{"compound": "bilayer CuBiH2Se6 (space group 148)", "method": "ML-r2SCAN+rVV10", "remark": "this method failed a lab check", "work of separation [J/m²]": 0.319}
{"compound": "Bi2OS2 homobilayer", "method": "ML-r2SCAN+rVV10", "remark": "this method failed a lab check", "work of separation [J/m²]": 0.348}
{"compound": "MgFe2Se4 homobilayer", "method": "ML-r2SCAN+rVV10", "remark": "this method failed a lab check", "work of separation [J/m²]": 0.318}
{"compound": "Nb2AgF12 homobilayer", "method": "ML-r2SCAN+rVV10", "remark": "this method failed a lab check", "work of separation [J/m²]": 0.255}
{"compound": "FeGaI homobilayer", "method": "ML-r2SCAN+rVV10", "remark": "this method failed a lab check", "work of separation [J/m²]": 0.289}
{"compound": "GeAlP2Se6 homobilayer", "method": "ML-r2SCAN+rVV10", "remark": "this method failed a lab check", "work of separation [J/m²]": 0.259}
{"compound": "Ta2MnSe6 homobilayer", "method": "ML-r2SCAN+rVV10", "remark": "this method failed a lab check", "work of separation [J/m²]": 0.337}
{"compound": "NiCoTe4 homobilayer", "method": "ML-r2SCAN+rVV10", "remark": "this method failed a lab check", "work of separation [J/m²]": 0.712}
{"compound": "CaI2 homobilayer", "method": "ML-r2SCAN+rVV10", "remark": "this method failed a lab check", "work of separation [J/m²]": 0.163}
{"compound": "bilayer CdCl2", "method": "ML-r2SCAN+rVV10", "remark": "this method failed a lab check", "work of separation [J/m²]": 0.181}
{"compound": "GeS homobilayer", "method": "ML-r2SCAN+rVV10", "remark": "this method failed a lab check", "work of separation [J/m²]": 0.461}
{"compound": "AuAgCl4 homobilayer", "method": "ML-r2SCAN+rVV10", "remark": "this method failed a lab check", "work of separation [J/m²]": 0.233}
{"compound": "MnAs2Te4 homobilayer", "method": "ML-r2SCAN+rVV10", "remark": "this method failed a lab check", "work of separation [J/m²]": 0.332}
{"compound": "bilayer VWS4", "method": "ML-r2SCAN+rVV10", "remark": "this method failed a lab check", "work of separation [J/m²]": 0.366}
{"compound": "bilayer SnNI (space group 59)", "method": "ML-r2SCAN+rVV10", "remark": "this method failed a lab check", "work of separation [J/m²]": 0.234}
{"compound": "bilayer CuNH3Ti", "method": "ML-r2SCAN+rVV10", "remark": "this method failed a lab check", "work of separation [J/m²]": 0.449}
{"compound": "FeAgP2Se6 homobilayer", "method": "ML-r2SCAN+rVV10", "remark": "this method failed a lab check", "work of separation [J/m²]": 0.269}
{"compound": "bilayer CaTe", "method": "ML-r2SCAN+rVV10", "remark": "this method failed a lab check", "work of separation [J/m²]": 0.282}
{"compound": "ThTe2I2 homobilayer", "method": "ML-r2SCAN+rVV10", "remark": "this method failed a lab check", "work of separation [J/m²]": 0.214}
{"compound": "bilayer CuF(OH)", "method": "ML-r2SCAN+rVV10", "remark": "this method failed a lab check", "work of separation [J/m²]": 0.862}
{"compound": "AgNH3I homobilayer", "method": "ML-r2SCAN+rVV10", "remark": "this method failed a lab check", "work of separation [J/m²]": 0.303}
{"compound": "bilayer Ag2BrF(H2O)", "method": "ML-r2SCAN+rVV10", "remark": "this method failed a lab check", "work of separation [J/m²]": 0.571}
{"compound": "GaTe2O5(OH) homobilayer", "method": "ML-r2SCAN+rVV10", "remark": "this method failed a lab check", "work of separation [J/m²]": 0.420}
{"compound": "bilayer AgVP2Se6", "method": "ML-r2SCAN+rVV10", "remark": "this method failed a lab check", "work of separation [J/m²]": 0.263}
{"compound": "ReSeS homobilayer", "method": "ML-r2SCAN+rVV10", "remark": "this method failed a lab check", "work of separation [J/m²]": 0.333}
{"compound": "bilayer Mo3Se4Cl", "method": "ML-r2SCAN+rVV10", "remark": "this method failed a lab check", "work of separation [J/m²]": 0.344}
{"compound": "bilayer TaF4", "method": "ML-r2SCAN+rVV10", "remark": "this method failed a lab check", "work of separation [J/m²]": 0.444}
{"compound": "NbRuTe4 homobilayer", "method": "ML-r2SCAN+rVV10", "remark": "this method failed a lab check", "work of separation [J/m²]": 0.372}
{"compound": "NiS2 homobilayer", "method": "ML-r2SCAN+rVV10", "remark": "this method failed a lab check", "work of separation [J/m²]": 0.448}
{"compound": "bilayer SnPS3", "method": "ML-r2SCAN+rVV10", "remark": "this method failed a lab check", "work of separation [J/m²]": 0.241}
{"compound": "FeTeSe4 homobilayer", "method": "ML-r2SCAN+rVV10", "remark": "this method failed a lab check", "work of separation [J/m²]": 0.336}
{"compound": "bilayer CoNiS4", "method": "ML-r2SCAN+rVV10", "remark": "this method failed a lab check", "work of separation [J/m²]": 0.791}